CdGaPPt2 [C2/m] by ML-r2SCAN meta-GGA => intraband plasma frequency 4.24 eV
rhombohedral CaMg3Ni8 [R3m, no. 160] by ML-r2SCAN meta-GGA => intraband plasma frequency 3.71 eV
hexagonal CaNbCo2Ir [P-6m2, no. 187] by ML-r2SCAN, from the Fermi surface => mean plasma energy ħω_p 2.32 eV
monoclinic Ti2In3 [P21/m, no. 11] by ML-r2SCAN+rVV10, from the Fermi surface => mean plasma energy ħω_p 2.07 eV
monoclinic YTa2Hg2Bi2TeSe6 [C2/m, no. 12] by ML-r2SCAN+rVV10 => intraband plasma frequency 2.61 eV
tetragonal Mg2GaAl9 [P4/mmm, no. 123] by ML-r2SCAN meta-GGA => intraband plasma frequency 9.40 eV
tetragonal Ba3Cu3Au8 [P42/mnm, no. 136] by ML-r2SCAN meta-GGA => intraband plasma frequency 3.56 eV
tetragonal Zr11Nb8FeB26Rh5 [P4/mmm, no. 123] by ML-r2SCAN meta-GGA => intraband plasma frequency 2.40 eV
cubic Sr3AlInPd6 [Im-3m, no. 229] by ML-r2SCAN meta-GGA => intraband plasma frequency 3.53 eV
cubic Sc2MnFe [Fm-3m, no. 225] by ML-r2SCAN meta-GGA => intraband plasma frequency 4.21 eV
monoclinic YSc4Zn4Co3Pd12 [Cm, no. 8] by ML-r2SCAN meta-GGA => intraband plasma frequency 2.87 eV
monoclinic Mg29Hf6BiN4 [P2/m, no. 10] by ML-r2SCAN meta-GGA => intraband plasma frequency 3.05 eV